| Crystal | Space group | System | Theory | ΔEf without atomic relaxation [eV] |
|---|---|---|---|---|
| ordered GaAs0.5P0.5 | #122 | neutral P vacancy (V_P), P-rich growth conditions | ML-r2SCAN+rVV10 | 4.3 |
| CuGaHfSe3 | #63 | neutral Se vacancy (V_Se), Se-rich growth conditions | ML-r2SCAN meta-GGA | 3.5 |
| TiPdSi | #189 | neutral Si vacancy (V_Si), Si-rich growth conditions | ML-r2SCAN meta-GGA | 2.6 |
| Ti2V3Co | #166 | neutral vanadium vacancy (Vac_V), V-rich growth conditions | ML-r2SCAN meta-GGA | 3.4 |
| AuB2 | #191 | neutral Au vacancy (V_Au), Au-rich growth conditions | ML-r2SCAN meta-GGA | 0.9 |
| Ta4ZnSiC2 | #187 | neutral Si vacancy (V_Si), Si-rich growth conditions | ML-r2SCAN meta-GGA | 1.9 |
| SrTi2SnO6 | R32 | neutral O vacancy, O-rich | ML-r2SCAN meta-GGA | 6 |
| PdZrP2S6 | #13 | neutral Zr vacancy (V_Zr), Zr-rich growth conditions | ML-r2SCAN+rVV10 | 8 |
| SrAg4P6 | #15 | neutral Ag vacancy (V_Ag), Ag-rich growth conditions | ML-r2SCAN meta-GGA | 0.9 |
| Ce2YRu9C3 | Pm-3m | neutral C vacancy, C-rich | ML-r2SCAN meta-GGA | 1.2 |
| Hf2Mn2F9 | #62 | neutral Hf vacancy (V_Hf), Hf-rich growth conditions | ML-r2SCAN meta-GGA | 7 |
| barium titanium sulfide | #14 | neutral S vacancy (V_S), S-rich growth conditions | ML-r2SCAN+rVV10 | 3.1 |
| CaAuGe | #62 | neutral Au vacancy (V_Au), Au-rich growth conditions | ML-r2SCAN meta-GGA | 1.9 |
| Ca4TaNb7O24 | #8 | neutral Nb vacancy (V_Nb), Nb-rich growth conditions | ML-r2SCAN meta-GGA | 20 |
| Sc6ReN8 | #225 | neutral N vacancy (V_N), N-rich growth conditions | ML-r2SCAN meta-GGA | 3.0 |
| MnNi2Si2 | #139 | neutral Si vacancy (V_Si), Si-rich growth conditions | ML-r2SCAN meta-GGA | 2.3 |
| Ti7TaC8 | #225 | neutral C vacancy (V_C), C-rich growth conditions | ML-r2SCAN meta-GGA | 1.5 |
| Sc3Co2Ge3 | #63 | neutral Sc vacancy (V_Sc), Sc-rich growth conditions | ML-r2SCAN meta-GGA | 3.4 |
| copper stannate | #51 | neutral O vacancy (V_O), O-rich growth conditions | ML-r2SCAN+rVV10 | 3.8 |
| Ac3PdC4 | #71 | neutral Pd vacancy (V_Pd), Pd-rich growth conditions | ML-r2SCAN meta-GGA | 2.2 |
| Cu9Te2 | #141 | neutral Te vacancy (V_Te), Te-rich growth conditions | ML-r2SCAN meta-GGA | 1.9 |
| Ga3ScSb4 | #215 | neutral Sc vacancy (V_Sc), Sc-rich growth conditions | ML-r2SCAN+rVV10 | 3.9 |
| La4In2O9 | #14 | neutral La vacancy (V_La), La-rich growth conditions | ML-r2SCAN meta-GGA | 15 |
| Ta2Zn | #136 | neutral Ta vacancy (V_Ta), Ta-rich growth conditions | ML-r2SCAN meta-GGA | 3.3 |
| SnN | #19 | neutral N vacancy (V_N), N-rich growth conditions | ML-r2SCAN+rVV10 | 1.5 |
| MAX-phase V2GeC | - | neutral Ge vacancy (Vac_Ge), Ge-rich growth conditions | ML-r2SCAN meta-GGA | 1.4 |
| Ba3SrTi4O12 | #107 | neutral Sr vacancy (V_Sr), Sr-rich growth conditions | ML-r2SCAN meta-GGA | 11 |
| Ba8Sn8As7N | #132 | neutral Ba vacancy (V_Ba), Ba-rich growth conditions | ML-r2SCAN+rVV10 | 4.1 |
| Cs4Tl3Ge4Te15 | Pnma | neutral Te vacancy, Te-rich | ML-r2SCAN+rVV10 | 1.1 |
| MnNiGe | #160 | neutral Mn vacancy (V_Mn), Mn-rich growth conditions | ML-r2SCAN meta-GGA | 1.1 |
| La4NS3Cl3 | P63mc | neutral N vacancy, N-rich | ML-r2SCAN meta-GGA | 4.9 |
| chromium trioxide | #14 | neutral O vacancy (V_O), O-rich growth conditions | ML-r2SCAN meta-GGA | 2.3 |